Formula, Space group, System, Theory, Remark, Result
CsGaH3, P-1, (-125) surface, ML-r²SCAN, -, ionization potential (IP) 4.64 eV
Pm-3m MgAu(111) on I-43d Bi4Ge3O12(100), -, -, ML-r²SCAN+rVV10 with HSE06 band edges, this method failed a lab check, Schottky barrier to the conduction band 1.49 eV
Na2MnSe2, "Cmc21, no. 36", -, ML-r²SCAN, -, static relative permittivity 8.9
NaIO4 (sodium metaperiodate), "P3221, no. 154", -, ML-HSE06, -, predicted E_g 4.15 eV
"CuS2 contact to Si(100), with segregated As", -, -, ML-r²SCAN, -, interfacial energy σ -0.23 J/m^2
ZnB2S4O16, "P-1, no. 2", "neutral V_{B} defect, under boron-rich conditions", ML-r²SCAN, -, defect formation energy 9.97 eV
"junction between LaScO3 and Sr0.5Ba0.5TiO3, coherently strained to (001)-oriented KTaO3", -, -, an ML model of a dielectric-dependent hybrid with spin–orbit coupling, this method failed a lab check, valence band offset (first layer relative to the second layer) -0.30 eV
KBaNa2Te4, I4mm, (105) surface, ML-r²SCAN+rVV10, -, surface energy γ 0.37 J/m^2
NpTaO5, "C2/c, no. 15", -, ML-r²SCAN+rVV10, -, B_0 178 GPa
Na3Fe2Se4, "Pnma, no. 62", (101) surface, ML-r²SCAN, -, surface energy γ 0.34 J/m^2
P4/mmm CoPt(001) on Cmcm Pd3S(110), -, -, ML-r²SCAN+rVV10, this method failed a lab check, separation work 3.59 J/m^2
ZrSi5N8, C2/m, -, ML-r²SCAN, -, formation energy per atom -1.26 eV per atom
melt-quenched amorphous ZrO2-SnO2-ZnO-In2O3 (molar ratio 41.9:31.4:22:4.7), -, -, ML-r²SCAN+rVV10, a learned potential made the glass, formation energy -2.55 eV per atom
Ge channel with an a-GaYO3 dielectric, -, -, ML-r²SCAN with hybrid band edges, a learned potential made the glass; this method failed a lab check, electron barrier height 1.66 eV
Y0.5Bi0.5ScO3/Ba0.5Ca0.5Zr0.25Hf0.75O3 on KNbO3(001), -, -, an ML model of a dielectric-dependent hybrid with spin–orbit coupling, this method failed a lab check, conduction band offset (second layer relative to the first layer) 0.24 eV
La3Cu11, "Immm, no. 71", -, ML-r²SCAN, -, shear modulus 24.7 GPa
BiIrS, P213, Bi vacancy, ML-r²SCAN with HSE06 band edges, further charges may be stable, E(0/1-) - E_VBM 0.84 eV
V3Mn8Au, "P3m1, no. 156", -, ML-r²SCAN, -, predicted E_g 0.00 eV
InGeH, "Pnma, no. 62", (111) surface, ML-r²SCAN, -, work function 4.13 eV
Cmcm ZrSi(001) on I-42d CuInSe2(110), -, -, ML-r²SCAN+rVV10 with HSE06 band edges, this method failed a lab check, Schottky barrier to the conduction band -0.09 eV
C9H15NOS, "P-1, no. 2", (11-2) surface, ML-r²SCAN, -, ionization potential (IP) 5.15 eV
Y2ZrHgAs2P2, "I4/mmm, no. 139", (100) surface, ML-r²SCAN, -, surface energy γ 0.67 J/m^2
W10S19, "Pcca, no. 54", absolute temperature 300 K, ML-r²SCAN, -, lattice contribution to thermal conductivity in the isotopically pure limit 45 W m⁻¹ K⁻¹
amorphous Si50Sc38Ta12 oxynitride with 14% N, -, -, ML-HSE06, a learned potential made the glass, predicted band gap including tail states 4.44 eV